Estimated by a model fitted to DFT

When Ti atom at an interstitial site, q = -1 in Si (diamond-cubic) is calculated with ML-r2SCAN, the migration barrier is 1.78 eV.
We ran ML-estimated HSE06 on C on Al's site next to Sn on Al's site in α-Al2O3 (remark: shallow levels aren't counted) and found that its ε(0/-2) − E_V is 5.32 eV.
When diffusing Fe interstitials with charge +1 in HfO2 (space group Pca21) (polar orthorhombic) is calculated with estimated r2SCAN, the hopping barrier for long-range diffusion is 2.07 eV.
When vanadium incorporated on the Si sublattice neighboring Zn incorporated on the Si sublattice in 4H-SiC is calculated with ML-predicted HSE06 (remark: shallow levels aren't counted), the charge-state transition level (0/−) referenced to the VBM is 0.55 eV.
When a complex of iodine substituting for oxygen and titanium substituting for zirconium in m-ZrO2 is calculated with ML-HSE06, the binding energy when E_F lies at mid-gap is 0.85 eV.